Estimated by a model fitted to DFT

Hf1 O4 Zr1 [No. 7], $\mathrm{Zr_{i}}$-$\mathrm{O_{i}}$, ordered alloy / estimated DFT-HSE06 / E$_b$ ($\mathrm{O_{i}}$′′ + $\mathrm{Zr_{i}}$′ → ($\mathrm{O_{i}}$-$\mathrm{Zr_{i}}$)′′′, energy released on pairing): 0.39 eV
4H-SiC [No. 186], $\mathrm{Na_{i}}$-$\mathrm{Co_{Si}}$ / surrogate DFT-HSE06 / E$_b$ ($\mathrm{Co_{Si}}$′ + $\mathrm{Na_{i}}^{•}$ → ($\mathrm{Co_{Si}}$-$\mathrm{Na_{i}}$)$^{×}$, energy released on pairing): 0.98 eV
rock-salt MgO, $\mathrm{N_{i}}$-$\mathrm{H_{i}}$ / ML-estimated DFT-HSE06 / E$_b$ (p-type limit, E$_F$ = E$_v$, energy released on pairing): -0.72 eV
β-Ga$_2$O$_3$ [No. 12], $\mathrm{Ni_{i}}$-$\mathrm{Zn_{Ga}}$ / ML-estimated DFT-HSE06 / E$_b$ (neutral pair from neutral constituents, energy released on pairing): 3.13 eV
2H-WSe2 [P63/mmc], Te on Se's site next to interstitial H / ML-predicted DFT-HSE06 / E$_b$ (n-type limit, E$_F$ = E$_c$, energy released on pairing): -0.15 eV
α-Al$_2$O$_3$, $\mathrm{Li_{Al}}$-$\mathrm{Li_{Al}}$ / surrogate DFT-HSE06 / E$_b$ ($\mathrm{Li_{Al}}^{×}$ + $\mathrm{Li_{Al}}^{•}$ → ($\mathrm{Li_{Al}}$-$\mathrm{Li_{Al}}$)$^{•}$, energy released on pairing): 1.21 eV
Hf1 O2 [No. 29], $\mathrm{Sr_{Hf}}$-$\mathrm{Lu_{Hf}}$ / ML-DFT-HSE06 / E$_b$ ($\mathrm{Lu_{Hf}}$′ + $\mathrm{Sr_{Hf}}^{•}$ → ($\mathrm{Lu_{Hf}}$-$\mathrm{Sr_{Hf}}$)$^{×}$, energy released on pairing): 0.4 eV
monoclinic ZrO2 [P21/c], La on Zr's site next to interstitial Ni / ML-DFT-HSE06 / E$_b$ ($\mathrm{La_{Zr}}^{×}$ + $\mathrm{Ni_{i}}^{•••}$ → ($\mathrm{La_{Zr}}$-$\mathrm{Ni_{i}}$)$^{•••}$, energy released on pairing): 0.5 eV
hexagonal GaN, $\mathrm{Cl_{i}}$-$\mathrm{Mo_{Ga}}$ / ML-estimated DFT-HSE06 / E$_b$ ($\mathrm{Mo_{Ga}}^{×}$ + $\mathrm{Cl_{i}}^{×}$ → ($\mathrm{Mo_{Ga}}$-$\mathrm{Cl_{i}}$)$^{×}$, energy released on pairing): 1.38 eV
C [No. 227], $\mathrm{Na_{i}}$-$\mathrm{Sb_{C}}$ / surrogate DFT-HSE06 / E$_b$ ($\mathrm{Sb_{C}}^{•}$ + $\mathrm{Na_{i}}^{•}$ → ($\mathrm{Sb_{C}}$-$\mathrm{Na_{i}}$)$^{••}$, energy released on pairing): -1.12 eV
diamond cubic Si, $\mathrm{Cr_{i}}$-$\mathrm{Pt_{Si}}$ / estimated DFT-HSE06 / E$_b$ (n-type limit, E$_F$ = E$_c$, energy released on pairing): 1.32 eV
alpha-quartz GeO2 [P3121], Ca on Ge's site next to Ca on Ge's site / ML-estimated DFT-HSE06 / E$_b$ ($\mathrm{Ca_{Ge}}$′′ + $\mathrm{Ca_{Ge}}$′ → ($\mathrm{Ca_{Ge}}$-$\mathrm{Ca_{Ge}}$)′′′, energy released on pairing): -0.24 eV
zinc-blende GaAs [No. 216], $\mathrm{Cl_{As}}$-$\mathrm{Al_{Ga}}$ / surrogate DFT-HSE06 / E$_b$ ($\mathrm{Al_{Ga}}^{×}$ + $\mathrm{Cl_{As}}^{••}$ → ($\mathrm{Al_{Ga}}$-$\mathrm{Cl_{As}}$)$^{••}$, energy released on pairing): 0.16 eV
2H-MoS$_2$ [No. 194], $\mathrm{Zn_{Mo}}$-$\mathrm{Si_{Mo}}$ / surrogate DFT-HSE06 / E$_b$ (E$_F$ = E$_v$ + E$_g$/2, energy released on pairing): 0.34 eV
wurtzite AlN, vanadium at an interstitial site adjacent to aluminum-site manganese / surrogate DFT-HSE06 / E$_b$ ($\mathrm{Mn_{Al}}$′ + $\mathrm{vanadium_{i}}^{×}$ → ($\mathrm{Mn_{Al}}$-$\mathrm{vanadium_{i}}$)′, energy released on pairing): 1.01 eV
anatase TiO2 [I41/amd], Mn on Ti's site next to Y on Ti's site / ML-predicted DFT-HSE06 / E$_b$ (neutral pair from neutral constituents, energy released on pairing): 0.47 eV
cubic In$_2$O$_3$, $\mathrm{Sc_{In}}$-$\mathrm{C_{O}}$ / surrogate DFT-HSE06 / E$_b$ (Fermi level at the host's own trapped hole's level, energy released on pairing): 0.23 eV
beta-Si3N4 [P63/m], C on Si's site next to Sc on Si's site / estimated DFT-HSE06 / E$_b$ ($\mathrm{C_{Si}}$′ + $\mathrm{Sc_{Si}}$′ → ($\mathrm{C_{Si}}$-$\mathrm{Sc_{Si}}$)′′, energy released on pairing): 0.34 eV
hafnon (HfSiO$_4$), $\mathrm{W_{Si}}$-$\mathrm{B_{Si}}$ / ML-DFT-HSE06 / E$_b$ ($\mathrm{B_{Si}}^{×}$ + $\mathrm{W_{Si}}^{••}$ → ($\mathrm{B_{Si}}$-$\mathrm{W_{Si}}$)$^{••}$, energy released on pairing): 0.14 eV
hexagonal BN, $\mathrm{F_{N}}$-$\mathrm{F_{N}}$ / ML-predicted DFT-HSE06 / E$_b$ ($\mathrm{F_{N}}^{••}$ + $\mathrm{F_{N}}^{••}$ → ($\mathrm{F_{N}}$-$\mathrm{F_{N}}$)$^{••••}$, energy released on pairing): -2.83 eV
antiferrodistortive SrTiO$_3$, $\mathrm{H_{i}}$-$\mathrm{Zr_{Sr}}$ / ML-DFT-HSE06 / E$_b$ (neutral pair from neutral constituents, energy released on pairing): 0.26 eV
alpha-quartz SiO$_2$, $\mathrm{Na_{i}}$-$\mathrm{P_{Si}}$ / surrogate DFT-HSE06 / E$_b$ ($\mathrm{P_{Si}}$′ + $\mathrm{Na_{i}}$′ → ($\mathrm{P_{Si}}$-$\mathrm{Na_{i}}$)′′, energy released on pairing): 0.53 eV
CuAu-I ordered InGaAs$_2$, $\mathrm{Hf_{In}}$-$\mathrm{Cl_{As}}$, ordered alloy / ML-DFT-HSE06 / E$_b$ ($\mathrm{Cl_{As}}^{×}$ + $\mathrm{Hf_{In}}^{•}$ → ($\mathrm{Cl_{As}}$-$\mathrm{Hf_{In}}$)$^{•}$, energy released on pairing): 0.31 eV
Ge-I, $\mathrm{Sb_{Ge}}$-$\mathrm{Au_{Ge}}$ / ML-predicted DFT-HSE06 / E$_b$ (p-type limit, E$_F$ = E$_v$, energy released on pairing): 0.33 eV